This document contains no calculations or measurements, only machine-learned estimates of what each named method would give. Some random noise has been added.

For reference, the ML-predicted r2SCAN bulk-to-interface transfer energy (dopant energy at the best interface site minus that in the semiconductor) for Mg occupying one Si site at the ErSi/SiGe(001) interface (remark: an idealized interface) is about -2.1 eV.
Going by ML-predicted r2SCAN, the dopant segregation energy for N occupying one Si site at the plane of contact between Ti2In5 and Si(111) (remark: an idealized interface) should be -3.16 eV.
When an extra B atom between lattice sites located at the SiGe(001)/Zn (hcp) boundary (remark: an idealized interface) is treated with ML-predicted r2SCAN, the interface segregation energy (referenced to the dopant inside the semiconductor, negative if the best interface site attracts it) is -3.2 eV.
For a substitutional N atom at an interface site in the LaGe (relaxed from COD 7222537)/Ge(001) stack (remark: an idealized interface), we find the ML-predicted r2SCAN segregation energy (negative when the best interface site is more stable than a site inside the semiconductor) to be about -3.3 eV.
ML-predicted r2SCAN puts the dopant segregation energy (positive if the dopant prefers the semiconductor interior to every interface site) for TiAl2 on Si(001) with a substitutional Bi atom at the interface (remark: an idealized interface) at 0.3 eV.
With ML-predicted r2SCAN, the segregation energy for an interstitial Ru atom at the interface of Si(001) with an overlayer of PdGa (remark: an idealized interface) is about -1.5 eV.
The ML-predicted r2SCAN functional places the dopant segregation energy (positive if the dopant prefers the semiconductor interior to every interface site) for B on a host lattice site at the Ge(111) face beneath a layer of Ir2Si (remark: an idealized interface) at about -0.9 eV.
For a single Al atom replacing Si at the plane of contact between GdSi and SiGe(110) (remark: an idealized interface), the interfacial dopant segregation energy at the ML-predicted r2SCAN level of theory is -0.37 eV.
Note that the ML-predicted r2SCAN solute segregation energy (energy with the dopant at its preferred interface site less that with it in the semiconductor) for Zn on SiGe(110) with the Bi_Si substitutional defect at the interface (remark: an idealized interface) is -1.2 eV.
ML-predicted r2SCAN predicts the bulk-to-interface transfer energy (dopant energy at the best interface site minus that in the semiconductor) for W at an interstitial site placed at the PtAl2-on-Si(110) interface (remark: an idealized interface) to be -3.05 eV.
Next is an interface between WGe2 and Si(111) containing the B interstitial (remark: an idealized interface), where ML-predicted r2SCAN puts the interfacial segregation energy (energy at the preferred interface site, taking the semiconductor interior as zero) at -3.7 eV.
[ML-predicted r2SCAN] The segregation energy (final minus initial energy as the dopant leaves the semiconductor interior for the best interface site) for a single F interstitial in the interfacial region of a-Tm0.7Al0.3O0.91N0.39/SiGe3(001) (remark: an idealized interface; a learned potential made the glass) is -1.46 eV.
Our ML-predicted r2SCAN estimate of the dopant segregation energy for Zn at a site normally held by Si at the buried interface of ErBi-covered Si(111) (remark: an idealized interface) is -1.5 eV.
The predicted segregation energy (final minus initial energy as the dopant leaves the semiconductor interior for the best interface site) for As substituting for Si at the interface between BaSi6 (relaxed from COD 8103027) and Si(001) (remark: an idealized interface), using ML-predicted r2SCAN, is -1.5 eV.
